Machine-learned estimates follow: all values approximate what the named method would give, and none is a calculation or measurement. Some random noise has been added.

This section concerns interstitial Co added to a complex of one vacancy and one Bi on adjoining lattice sites in Si, whose trap binding energy (last interstitial only, all species neutral, positive if trapped) in ML-predicted HSE06 is 3.0 eV.
The ML-predicted HSE06 prediction for the binding energy (neutral pair relative to its separate neutral parts, positive if bound) of the Pd interstitial directly beside an interstitial Ru atom in SiGe, ordered as zinc blende (the real alloy is random) is 0.65 eV.
Here the neutral-pair binding energy for Zn at a site normally held by Ge as a nearest neighbour of O at an interstitial site in Ge (Fd-3m) is given by ML-predicted HSE06 as 0.6 eV.
For the binding energy of a pair of adjacent defects in SiGe, ordered as zinc blende (the real alloy is random) comprising C substituting for Si and Cd on the Si sublattice (remark: all defects neutral), ML-predicted HSE06 yields about -0.1 eV.
The ML-predicted HSE06 number for the neutral-pair binding energy (positive when the pair is more stable than its separate neutral parts) of the nearest-neighbour pair of the Cl_Si substitutional defect and the Sc interstitial in Si (Fd-3m) is 2.2 eV.
Evaluating the neutral-pair binding energy (positive when the pair is more stable than its separate neutral parts) for one Au atom in an interstitial position and the Ti-on-Ge substitution on neighbouring sites in germanium with ML-predicted HSE06 gives about 2.43 eV.
The ML-predicted HSE06 value of the neutral-pair binding energy (positive when the pair is more stable than its separate neutral parts) for a pair of adjacent defects in SiGe, ordered as zinc blende (the real alloy is random) comprising the Sr_Ge substitutional defect and the Ru interstitial is 2.8 eV.
Question: For the 1NN complex of substitutional Y on the Si site with the W-on-Si substitution in SiGe, ordered as zinc blende (the real alloy is random), what is the pair dissociation energy (energy needed to split the neutral pair into isolated neutral defects) in ML-predicted HSE06? Answer: 1.2 eV.
If you need the total binding energy for a vacant site bordered by three Zn in substitutional positions in Ge (remark: all defects neutral), ML-predicted HSE06 gives 3.4 eV.
Estimated pair dissociation energy (energy needed to split the neutral pair into isolated neutral defects) for Ge (Fd-3m) with the Mo-on-Ge substitution sitting right next to the C-on-Ge substitution (ML-predicted HSE06): 1.2 eV.
The ML-predicted HSE06 functional places the pair binding energy (neutral charge states, negative if unbound) for Ag on a host lattice site in the first coordination shell of an extra Ta atom between lattice sites in germanium at 2.2 eV.
ML-predicted HSE06 | a single N interstitial in the first coordination shell of substitutional Mn on the Si site in silicon | pair binding energy (neutral charge states, negative if unbound) | 1.9 eV
What does ML-predicted HSE06 give for the defect binding energy (pair and separate parts all uncharged, positive means bound) of a complex of an interstitial Ti atom and substitutional Ta on the Ge site at nearest-neighbour separation in germanium? 1.8 eV.
With the ML-predicted HSE06 functional, the total cluster binding energy for the vacancy-dopant cluster Al2As2V in germanium (remark: all defects neutral) works out to 3.9 eV.
For the Fe interstitial and an interstitial N atom on neighbouring sites in germanium, we find the ML-predicted HSE06 defect-pair binding energy (all species neutral, positive for attraction) to be about 2.2 eV.
